Surrogate-model predictions

With surrogate r2SCAN+rVV10, we obtain for the BiOCl(001) [P4/nmm]/ZnGa₂Se₄(100) [I4̄] interface an ideal work of separation of 0.17 J/m².
With surrogate r2SCAN+rVV10, we obtain for the MoO₂(101̄) [P2₁/c]/ZrH₂(101) [I4/mmm] interface an ideal work of separation of 2.97 J/m².
Calculations on the VTc(110) [Pm3̄m]/Xe(100) [Fm3̄m] interface with surrogate r2SCAN+rVV10 (remark: this method failed a lab check: work of separation) yield an ideal work of separation of 0.28 J/m².
With surrogate r2SCAN+rVV10, we obtain for the LaP(100) [Fm3̄m]/InP(100) [F4̄3m] interface an ideal work of separation of 1.34 J/m².
Calculations on the Th(111) [Fm3̄m]/SnO₂(100) [P4₂/mnm] interface with surrogate r2SCAN+rVV10 (remark: this method failed a lab check: work of separation) yield an ideal work of separation of 5 J/m².
Calculations on the BaGeF₆(101̄0) [R3̄m]/TeO₂(110) [P4₁2₁2] interface with surrogate r2SCAN+rVV10 yield an ideal work of separation of 0.39 J/m².
With surrogate r2SCAN+rVV10, we obtain for the Co(0001) [P6₃/mmc]/HoRh(111) [Pm3̄m] interface an ideal work of separation of 3.53 J/m².
With surrogate r2SCAN+rVV10, we obtain for Fm-3m Ca(110) on Fm-3m Pt(100) an ideal work of separation of 3.96 J/m².
Calculations on the Ti₂C(110) [Fd3̄m]/V₈N(100) [P4₂/mnm] interface with surrogate r2SCAN+rVV10 yield an ideal work of separation of 5.76 J/m².
Calculations on the TaO₂(100) [P4₂/mnm]/Th(100) [Fm3̄m] interface with surrogate r2SCAN+rVV10 yield an ideal work of separation of 1.94 J/m².
With surrogate r2SCAN+rVV10, we obtain for the HfO₂(010) [Pbca]/Gd₃NbO₇(010) [Cmcm] interface an ideal work of separation of 2.09 J/m².
Calculations on the GaP(100) [F4̄3m]/AlGaAs₂(100) [P4̄m2] [zincblende (110)] interface with surrogate r2SCAN+rVV10 yield an ideal work of separation of 1.1 J/m².